Surrogate-model predictions

3C-SiC in F-43m, In_C–S_C center by ML-HSE06 → binding energy (positive if they attract) (In_C(+1) + S_C(+2) → In_C–S_C(+3)) -0.54 eV
ferroelectric orthorhombic HfO₂, Ca_Hf–Na_Hf center by estimated HSE06 → binding energy (positive if they attract) (between neutral defects) 1.11 eV
h-BN in P63/mmc, Mg on B's site next to Re on B's site by surrogate HSE06 → binding energy (positive if they attract) (Fermi level at mid-gap) 1.83 eV
hexagonal GaN, Mn_Ga–P_N center by ML-HSE06 → binding energy (positive if they attract) (Fermi level at the valence band's top) 0.68 eV